ML estimates for possibly hypothetical materials (not first-principles results):

ML-DD-RSH-CAM run on SrCaP₂ (P6̄2m), O substituting for P (remark: further charges may be stable) finished: acceptor ionization energy (0/−) = 0.4 eV
ML-HSE06 run on Y₃Au₃Bi₄ (I4̄3d), Zr substituting for Y (remark: further charges may be stable) finished: acceptor ionization energy (0/−) = 0.9 eV
ML-r²SCAN with HSE06 band edges run on Al₂O₃ (R3̄c), Ti substituting for Al (remark: further charges may be stable) finished: acceptor ionization energy (0/−) = 6.4 eV
ML-DD-RSH-CAM run on ZnAl₂SiAs₄ (I4̄), missing As atom (remark: further charges may be stable) finished: acceptor ionization energy (0/−) = 1.1 eV